A fitted model's guesses

When Sc$_3$AuO (scandium gold oxide) (Imma, No. 74) is calculated with ML-r²SCAN, the shear modulus is 69 GPa. When the La-Ni-Au compound La$_4$NiAu$_3$ (Pm, No. 6) is calculated with ML-r²SCAN, the bulk modulus is 66 GPa. We ran ML-r²SCAN on Pt$_2$Sn$_3$ on top of 3C-SiC(110) and found that its interface energy is 1.88 J/m². We ran ML-r2SCAN+rVV10 with HSE06 band edges on a Re(0001) contact on SrO(100) (remark: this method failed a lab check) and found that its electron barrier is 1.53 eV. We ran ML-r2SCAN with hybrid band edges on an amorphous Ga$_{0.7}$Zr$_{0.3}$O$_{1.65}$/4H-SiC gate stack (remark: a learned potential made the glass; this method failed a lab check) and found that its electron barrier is -0.29 eV. We ran ML-r2SCAN+rVV10 on amorphous La53Hf33Si8Mn6 oxide (remark: a learned potential made the glass) and found that its density is 6.88 g/cm³. We ran ML-r2SCAN+U on In$_3$MoO$_6$ (indium molybdenum oxide) (Ia$\bar{3}$, No. 206) and found that its formation energy is -1.91 eV/atom. We ran ML-r²SCAN on Sc$_{18}$TiSi$_3$Pd$_9$ (Pca2$_1$, No. 29) and found that its mean linear thermal expansion at 300 K is 10.8 ppm/K. We ran ML-r2SCAN+U+rVV10 on K$_2$MnBr$_5$ (potassium manganese bromide) (I4mm, No. 107) and found that its formation energy is -1.40 eV/atom. When the junction between Si$_{0.71875}$Ge$_{0.28125}$ and Ge grown on Si$_{0.96875}$Sn$_{0.03125}$(001) is calculated with ML-HSE06+SOC (remark: this method failed a lab check), the hole barrier from the first layer into the second is -0.77 eV. We ran ML-GGA-PBEsol on a (10$\bar{1}$0) slab of Li-Mg-Ga compound LiMg$_6$Ga$_3$ (P6$_3$mc, No. 186) and found that its surface energy is 0.71 J/m2. When the Ru-Au compound RuAu$_3$ (Cmmm, No. 65) is calculated with ML-r²SCAN, the mean linear thermal expansion at 300 K is 14.6 ppm/K. We ran ML-r2SCAN+rVV10 on Tl$_2$ZrI$_6$ (thallium zirconium iodide) (P2$_1$/c, No. 14) and found that its hole mass is 1.26 m_e. When Ca$_7$Sn$_{15}$B$_{14}$Te$_{16}$Ru$_{22}$ (Cc, No. 9) is calculated with ML-r2SCAN, quasi-harmonic to first order, the mean linear thermal expansion at 300 K by r2SCAN is 7.9 10⁻⁶/K. When LaHS (P6$_3$/mmc, No. 194) is calculated with ML-r²SCAN, the electron effective mass is 0.47 m_e. When a-SiO$_2$/(Tb,Zr)O$_x$/a-HfO$_2$ (Tb:Zr = 75:25 in the interlayer) is calculated with ML-r²SCAN (remark: a learned potential made the glass; this method failed a lab check; the HfO2 is largely crystalline), the threshold shift is -0.332 V.